{"compound": "Lu(10-11)/MnF2(101) contact", "method": "ML-r2SCAN+rVV10 with HSE06 band edges", "remark": "this method failed a lab check", "Schottky barrier to the conduction band [eV]": 1.49}
{"compound": "Fm-3m Pt(111) on P-3m1 MgBe2N2(10-11)", "method": "ML-r2SCAN+rVV10 with HSE06 band edges", "remark": "this method failed a lab check", "Schottky barrier to the conduction band [eV]": 4.12}
{"compound": "Cmcm ScSi(010) on Amm2 La4O4Se3(010)", "method": "ML-r2SCAN+rVV10 with HSE06 band edges", "remark": "this method failed a lab check", "Schottky barrier to the conduction band [eV]": 0.30}
{"compound": "MnAs(10-10)/GeS(100) contact", "method": "ML-r2SCAN+rVV10 with HSE06 band edges", "remark": "this method failed a lab check", "Schottky barrier to the conduction band [eV]": 1.13}
{"compound": "V3B4(001)/MgF2(100) contact", "method": "ML-r2SCAN+rVV10 with HSE06 band edges", "remark": "this method failed a lab check", "Schottky barrier to the conduction band [eV]": 2.21}
{"compound": "ZrSi2(010)/TlBr(110) contact", "method": "ML-r2SCAN+rVV10 with HSE06 band edges", "remark": "this method failed a lab check", "Schottky barrier to the conduction band [eV]": -0.18}
{"compound": "Rh2P(100)/c-BN(100) contact", "method": "ML-r2SCAN+rVV10 with HSE06 band edges", "remark": "this method failed a lab check", "Schottky barrier to the conduction band [eV]": 3.62}
{"compound": "Pt(110)/Ba3V2O8(0001) contact", "method": "ML-r2SCAN+rVV10 with HSE06 band edges", "remark": "this method failed a lab check", "Schottky barrier to the conduction band [eV]": 1.79}
{"compound": "V(110)/Zn2SnO4(100) [spinel (110)] contact", "method": "ML-r2SCAN+rVV10 with HSE06 band edges", "remark": "this method failed a lab check", "Schottky barrier to the conduction band [eV]": -0.20}
{"compound": "Fm-3m Cu(100) on Ia-3d Gd3Ga5O12(110)", "method": "ML-r2SCAN+rVV10 with HSE06 band edges", "remark": "this method failed a lab check; 4f levels left out", "Schottky barrier to the conduction band [eV]": 1.93}
{"compound": "I-43d Y2C3(110) on P-3m1 CaMg2N2(0001)", "method": "ML-r2SCAN+rVV10 with HSE06 band edges", "remark": "this method failed a lab check", "Schottky barrier to the conduction band [eV]": 1.48}
{"compound": "Fe(110)/Ba2CaWO6(101) contact", "method": "ML-r2SCAN+rVV10 with HSE06 band edges", "remark": "this method failed a lab check", "Schottky barrier to the conduction band [eV]": 1.06}
{"compound": "RuB2(100)/cubic ZnS(110) contact", "method": "ML-r2SCAN+rVV10 with HSE06 band edges", "remark": "this method failed a lab check", "Schottky barrier to the conduction band [eV]": 1.17}
{"compound": "PtSn2(111)/AlInP2(001) [zincblende (100)] contact", "method": "ML-r2SCAN+rVV10 with HSE06 band edges", "remark": "this method failed a lab check", "Schottky barrier to the conduction band [eV]": 1.29}
{"compound": "P63/mmc NiSb(0001) on R-3m MgCN2(01-12)", "method": "ML-r2SCAN+rVV10 with HSE06 band edges", "remark": "this method failed a lab check", "Schottky barrier to the conduction band [eV]": 2.13}
{"compound": "HfGe2(021)/PdSe2(001) contact", "method": "ML-r2SCAN+rVV10 with HSE06 band edges", "remark": "this method failed a lab check", "Schottky barrier to the conduction band [eV]": 0.34}
{"compound": "Ti(10-10)/RuIn3(001) contact", "method": "ML-r2SCAN+rVV10 with HSE06 band edges", "remark": "this method failed a lab check", "Schottky barrier to the conduction band [eV]": 0.33}
{"compound": "Fm-3m Ag(100) on Pnma MoO3(100)", "method": "ML-r2SCAN+rVV10 with HSE06 band edges", "remark": "this method failed a lab check", "Schottky barrier to the conduction band [eV]": 0.27}
{"compound": "In(101)/XeF2(101) contact", "method": "ML-r2SCAN+rVV10 with HSE06 band edges", "remark": "this method failed a lab check", "Schottky barrier to the conduction band [eV]": 0.86}
{"compound": "Pm-3m ScPt3(110) on F-43m CdTe(110)", "method": "ML-r2SCAN+rVV10 with HSE06 band edges", "remark": "this method failed a lab check", "Schottky barrier to the conduction band [eV]": 0.27}
{"compound": "PrMg2(100)/ZnSe(110) contact", "method": "ML-r2SCAN+rVV10 with HSE06 band edges", "remark": "this method failed a lab check; 4f levels left out", "Schottky barrier to the conduction band [eV]": 0.60}
{"compound": "Tl(10-10)/Ba2SnO4(001) contact", "method": "ML-r2SCAN+rVV10 with HSE06 band edges", "remark": "this method failed a lab check", "Schottky barrier to the conduction band [eV]": 1.49}
{"compound": "Ni5Ge3(100)/CdZnTe2(112) [zincblende (110)] contact", "method": "ML-r2SCAN+rVV10 with HSE06 band edges", "remark": "this method failed a lab check", "Schottky barrier to the conduction band [eV]": 0.75}
{"compound": "WSi2(101)/MgF2(100) contact", "method": "ML-r2SCAN+rVV10 with HSE06 band edges", "remark": "this method failed a lab check", "Schottky barrier to the conduction band [eV]": 2.97}